* I4/mcm Fe2B(001) on P63mc AlN(10-10): ML-r2SCAN+rVV10 with HSE06 band edges (remark: this method failed a lab check) electron barrier 2.8 eV
* P6/mmm ThNi2(0001) on F-43m TiCoSb(110): ML-r2SCAN+rVV10 with HSE06 band edges (remark: this method failed a lab check) electron barrier 0.6 eV
* Cu(110)/trigonal SiO₂(101̄0): ML-r2SCAN+rVV10 with HSE06 band edges (remark: this method failed a lab check) electron barrier 3.9 eV
* Fm-3m Co2FeAl(110) on Pnma YScO3(001): ML-r2SCAN+rVV10 with HSE06 band edges (remark: this method failed a lab check) electron barrier 2.9 eV
* Co₂MnSi(110)/BaCu₂S₂(101): ML-r2SCAN+rVV10 with HSE06 band edges (remark: this method failed a lab check) electron barrier 1.1 eV
* Co₂AlSi₂(112̄0)/RbAu(110): ML-r2SCAN+rVV10 with HSE06 band edges (remark: this method failed a lab check) electron barrier -0.1 eV
* ScS(100)/BTe(0001) [P6₃/mmc]: ML-r2SCAN+rVV10 with HSE06 band edges (remark: this method failed a lab check) electron barrier 0.4 eV
* ZrN(100)/cubic GeTe(100): ML-r2SCAN+rVV10 with HSE06 band edges (remark: this method failed a lab check) electron barrier 0.0 eV
* ScAl₃(111)/BaMgF₄(010): ML-r2SCAN+rVV10 with HSE06 band edges (remark: this method failed a lab check) electron barrier 2.4 eV
* P-3m1 PdTe2(0001) on Pmn21 Ag3PSe4(010): ML-r2SCAN+rVV10 with HSE06 band edges (remark: this method failed a lab check) electron barrier 0.7 eV
* Ta₂C(0001)/hexagonal BN(0001): ML-r2SCAN+rVV10 with HSE06 band edges (remark: this method failed a lab check) electron barrier 2.4 eV
* Im-3m Ta(100) on 4H SiC(0001)A: ML-r2SCAN+rVV10 with HSE06 band edges (remark: this method failed a lab check) electron barrier 1.4 eV